Q: What does ML-r2SCAN give for Rh3BaGeB (space group Cmcm)?
A: The density of states at the Fermi energy is 0.274 per eV per atom.